MnO₈Rh₂Te (P2/m, no. 10) by ML-r²SCAN+U -> spin polarization ratio at the Fermi level 93 %